A fitted model's guesses for real and hypothetical materials (not simulated directly).

[ML-r2SCAN] AlAu2Ca4 (space group R-3m, #166): Young's modulus = 48 GPa